Surrogate-model predictions

[ML-estimated r²SCAN+rVV10] Fm-3m BaS(100) on P3121 Te(10-10): work of separation = 0.39 J/m²
[ML-estimated r²SCAN+rVV10] P21/c Co2Al9(101) on R-3m Ti5Al2C3(0001): work of separation = 4.11 J/m²
[ML-estimated r²SCAN+rVV10] Pb (001) on WSi2 (001) (molybdenum disilicide structure) (remark: this method has passed no lab check, and failed one on pairs that react): work of separation = 1.5 J/m²
[ML-estimated r²SCAN+rVV10] hexagonal MoP (10-10) deposited on rhombohedral NiS (11-20): work of separation = 1.55 J/m²
[ML-estimated r²SCAN+rVV10] hexagonal Zr (0001) deposited on cubic Rb2Te (111) (remark: this method failed a lab check: work of separation): work of separation = 0.66 J/m²
[ML-estimated r²SCAN+rVV10] hexagonal Ta2AlC (0001) deposited on cubic Co2MnSn (110): work of separation = 4.73 J/m²
[ML-estimated r²SCAN+rVV10] TiSi2 (010) [Fddd] deposited on orthorhombic BaPdS2 (010) (remark: this method failed a lab check: work of separation): work of separation = 1.33 J/m²
[ML-estimated r²SCAN+rVV10] hexagonal Mo2GaC (0001) deposited on cubic NiAl (111): work of separation = 4.6 J/m²
[ML-estimated r²SCAN+rVV10] cubic ThTe (110) deposited on tetragonal MnIr (112): work of separation = 3.57 J/m²
[ML-estimated r²SCAN+rVV10] hexagonal Cr2AlC (0001) deposited on tetragonal RuO2 (100): work of separation = 4.4 J/m²
[ML-estimated r²SCAN+rVV10] cubic BaMoO3 (111) deposited on hexagonal TaGe2 (0001): work of separation = 2.93 J/m²
[ML-estimated r²SCAN+rVV10] hexagonal Ti (0001) deposited on hexagonal NbSi2 (0001): work of separation = 4.62 J/m²
[ML-estimated r²SCAN+rVV10] Pm-3m NiAl(110) on P63/mmc Ti2GaN(10-11): work of separation = 2.52 J/m²
[ML-estimated r²SCAN+rVV10] cubic Pt (100) deposited on cubic AuZn (111): work of separation = 3.73 J/m²
[ML-estimated r²SCAN+rVV10] hexagonal Mg (0001) deposited on tetragonal AcOCl (001) (remark: this method failed a lab check: work of separation): work of separation = 0.17 J/m²
[ML-estimated r²SCAN+rVV10] I-42m Cu2ZnGeS4(110) on R3m RbIO3(11-20): work of separation = 0.5 J/m²
[ML-estimated r²SCAN+rVV10] trigonal NiTe2 (0001) deposited on hexagonal Hf5Ge3 (0001): work of separation = 2.47 J/m²
[ML-estimated r²SCAN+rVV10] hexagonal YCo5 (10-10) deposited on cubic RbBr (100) (remark: this method failed a lab check: work of separation): work of separation = 0.6 J/m²
[ML-estimated r²SCAN+rVV10] cubic Cr (100) deposited on cubic Fe (110): work of separation = 3.98 J/m²
[ML-estimated r²SCAN+rVV10] cubic TaN (100) deposited on cubic ZrC (100): work of separation = 1.96 J/m²
[ML-estimated r²SCAN+rVV10] hexagonal ZrB2 (0001) deposited on orthorhombic SrZrO3 (001) (remark: this method failed a lab check: work of separation): work of separation = 2.25 J/m²
[ML-estimated r²SCAN+rVV10] cubic YIr2 (111) deposited on orthorhombic Pd3S (001): work of separation = 3.57 J/m²
[ML-estimated r²SCAN+rVV10] cubic ErMg (111) deposited on tetragonal SrGa4 (112): work of separation = 2.16 J/m²
[ML-estimated r²SCAN+rVV10] cubic Ti3AlN (100) deposited on tetragonal Mo2N (100): work of separation = 4.78 J/m²
[ML-estimated r²SCAN+rVV10] P63/mmc Cr2AlC(0001) on Pm-3n Mo3Ga(100): work of separation = 5.19 J/m²
[ML-estimated r²SCAN+rVV10] P4/mmm FePt(001) on P63/mmc CuAlO2(10-10) (remark: this method failed a lab check: work of separation): work of separation = 1.82 J/m²
[ML-estimated r²SCAN+rVV10] hexagonal WC (11-20) deposited on hexagonal ScB2 (0001): work of separation = 5.33 J/m²
[ML-estimated r²SCAN+rVV10] hexagonal Zn (0001) deposited on rhombohedral PdCoO2 (01-12): work of separation = 1.52 J/m²
[ML-estimated r²SCAN+rVV10] hexagonal SrCuAs (11-20) deposited on rhombohedral Sb2TeSe2 (0001): work of separation = 0.6 J/m²
[ML-estimated r²SCAN+rVV10] Fd-3m Ge(110) on F-43m LiZnN(110): work of separation = 1.46 J/m²
[ML-estimated r²SCAN+rVV10] tetragonal OsAl2 (101) deposited on tetragonal ZnSnSb2 (110): work of separation = 2 J/m²
[ML-estimated r²SCAN+rVV10] Fd-3m LiZn(100) on Im-3m W(110): work of separation = 2.98 J/m²